MnIr3N (Pm-3m, #221) was studied in ML-DFT (r2SCAN), where its mean interband ε2 from 800 to 2500 nm equals 45.1.

Within ML-r2SCAN+rVV10, K2TcI6 (P21/c) (at 300 K) is found to have a heat capacity weighted anharmonic linewidth percent of frequency of 6.27.